# Properties predicted by machine learning

ML-r2SCAN+rVV10 run on MgCN2(01-12) (R-3m)/Rb2TeCl6(111) (Fm-3m) junction finished: interface dipole potential = 0.70 eV
ML-r2SCAN+rVV10 run on InGaZnO4(11-20) (R3m)/CdSe(110) (F-43m) junction finished: interface dipole potential = -0.45 eV
ML-r2SCAN+rVV10 run on HfRu(110) (Pm-3m)/CuGaS2(101) (I-42d) junction finished: interface dipole potential = -0.31 eV
ML-r2SCAN+rVV10 run on KI(100) (Fm-3m)/Ca2Si(100) (Pnma) junction finished: interface dipole potential = -0.61 eV
ML-r2SCAN+rVV10 run on MgTe2(100) (Pa-3)/Bi2Te2Se(0001) (R-3m) junction finished: interface dipole potential = 0.09 eV
ML-r2SCAN+rVV10 run on TaO2(101) (P42/mnm)/MgBe2N2(0001) (P-3m1) junction finished: interface dipole potential = 0.71 eV
ML-r2SCAN+rVV10 run on CuS(0001) (P63/mmc)/BeSe(111)A (F-43m) junction finished: interface dipole potential = -0.62 eV
ML-r2SCAN+rVV10 run on RbBr(110) (Fm-3m)/Ag2SeO4(001) (Fddd) junction finished: interface dipole potential = -1.50 eV
ML-r2SCAN+rVV10 run on I-4 Zr3Te(110) on Fm-3m PbS(110) finished: interface dipole potential = -0.51 eV
ML-r2SCAN+rVV10 run on Ca4P2O(001) (I4/mmm)/Bi2MoO6(100) (Pca21) junction finished: interface dipole potential = -1.51 eV
ML-r2SCAN+rVV10 run on DyNiSb(110) (F-43m)/HoNiSb(110) (F-43m) junction finished: interface dipole potential = -0.04 eV
ML-r2SCAN+rVV10 run on Hf3Te2(001) (I4/mmm)/BAs(110) (F-43m) junction finished: interface dipole potential = -0.65 eV
ML-r2SCAN+rVV10 run on Al(111) (Fm-3m)/SrMg2As2(0001) (P-3m1) junction, fit 2 finished: interface dipole potential = 0.93 eV
ML-r2SCAN+rVV10 run on Ca2PI(10-11) (R-3m)/AlAs(110) (F-43m) junction finished: interface dipole potential = -1.03 eV
ML-r2SCAN+rVV10 run on HoS(100) (Fm-3m)/Bi2TeO5(100) (Aem2) junction finished: interface dipole potential = -0.98 eV
ML-r2SCAN+rVV10 run on CaCl2(010) (Pnnm)/AlGaAs2(100) (P-4m2) [zincblende (110)] junction finished: interface dipole potential = -0.04 eV
ML-r2SCAN+rVV10 run on Tl2PtCl6(100) (Fm-3m)/InSe(0001) (P-6m2) junction finished: interface dipole potential = 0.03 eV
ML-r2SCAN+rVV10 run on Ge(110) (Fd-3m)/Ba2OTe(001) (P4/nmm) junction, fit 2 finished: interface dipole potential = 1.58 eV
ML-r2SCAN+rVV10 run on P-3m1 CaCd2P2(10-11) on Pn-3m Ag2O(100), fit 2 finished: interface dipole potential = -0.81 eV
ML-r2SCAN+rVV10 run on Pnma CaSnO3(001) on P-3m1 AgScSe2(10-10), fit 2 finished: interface dipole potential = -1.21 eV
ML-r2SCAN+rVV10 run on P63mc CdS(10-10) on Fm-3m K2O(111) finished: interface dipole potential = 2.43 eV
ML-r2SCAN+rVV10 run on CdSnAs2(100) (I-42d)/InP(110) (F-43m) junction finished: interface dipole potential = -0.17 eV
ML-r2SCAN+rVV10 run on Fd-3m ZnGa2O4(111) on P-3m1 PtS2(0001) finished: interface dipole potential = 0.03 eV
ML-r2SCAN+rVV10 run on ZrSiO4(110) (I41/amd)/InSb(110) (F-43m) junction finished: interface dipole potential = 0.25 eV